Learned estimates of DFT results for possibly hypothetical materials.

formula; functional; remark; E [GPa]
amorphous Ti46Pd40La14 oxide; ML-r2SCAN+rVV10; a learned potential made the glass; 94
a-Nb0.82Si0.11B0.07O2.375; ML-r2SCAN+rVV10; a learned potential made the glass; 61